Machine-learning estimates, not calculations

{"formula": "rhombohedral MoS2(0001) deposited on γ-KNO3(11-20)", "xc": "ML-estimated r²SCAN+rVV10", "work of separation per unit area [J/m²]": 0.25}
{"formula": "tetragonal V8N(110) deposited on cubic PbS(110)", "xc": "ML-estimated r²SCAN+rVV10", "remark": "this method failed a lab check: work of separation", "work of separation per unit area [J/m²]": 2.74}
{"formula": "Pm-3m YPt3(100) on P-3m1 CaCd2Sb2(0001)", "xc": "ML-estimated r²SCAN+rVV10", "remark": "this method failed a lab check: work of separation", "work of separation per unit area [J/m²]": 2.28}
{"formula": "tetragonal NbPd3(001) deposited on B1 NdTe(100)", "xc": "ML-estimated r²SCAN+rVV10", "work of separation per unit area [J/m²]": 2.34}
{"formula": "body-centered cubic Na(110) deposited on cubic LaTe(100)", "xc": "ML-estimated r²SCAN+rVV10", "work of separation per unit area [J/m²]": 0.43}
{"formula": "P63/mmc Zr3Al3C5(0001) on Pnnm PtGe2(110)", "xc": "ML-estimated r²SCAN+rVV10", "work of separation per unit area [J/m²]": 1.97}
{"formula": "cubic LaH2(111) deposited on hexagonal TaSi2(10-11)", "xc": "ML-estimated r²SCAN+rVV10", "work of separation per unit area [J/m²]": 2.17}
{"formula": "F-43m AlSb(110) on Pnma LaAsTe(101)", "xc": "ML-estimated r²SCAN+rVV10", "work of separation per unit area [J/m²]": 0.39}
{"formula": "C2/m ZnV2O6(001) on R-3c AlF3(01-12)", "xc": "ML-estimated r²SCAN+rVV10", "work of separation per unit area [J/m²]": 0.73}
{"formula": "face-centered cubic Au(111) deposited on cubic SrTiO3(100)", "xc": "ML-estimated r²SCAN+rVV10", "remark": "this method failed a lab check: work of separation", "work of separation per unit area [J/m²]": 0.88}
{"formula": "palmierite-type Ba3V2O8(0001) deposited on columbite-type CaNb2O6(100)", "xc": "ML-estimated r²SCAN+rVV10", "work of separation per unit area [J/m²]": 1.42}
{"formula": "fcc Cu(110) deposited on wurtzite CuI(10-10)", "xc": "ML-estimated r²SCAN+rVV10", "remark": "this method failed a lab check: work of separation", "work of separation per unit area [J/m²]": 1.28}
{"formula": "orthorhombic PdS2(001) deposited on monoclinic ZrSe3(001)", "xc": "ML-estimated r²SCAN+rVV10", "work of separation per unit area [J/m²]": 0.31}
{"formula": "orthorhombic Cu2GeTe3(121) deposited on D8m W5Si3(110)", "xc": "ML-estimated r²SCAN+rVV10", "work of separation per unit area [J/m²]": 2.45}
{"formula": "Pm-3m TiTc(110) on P63/mmc Ti3AlC2(0001)", "xc": "ML-estimated r²SCAN+rVV10", "work of separation per unit area [J/m²]": 4.64}
{"formula": "cubic ScPt(110) deposited on tetragonal Mo2N(001)", "xc": "ML-estimated r²SCAN+rVV10", "work of separation per unit area [J/m²]": 2.86}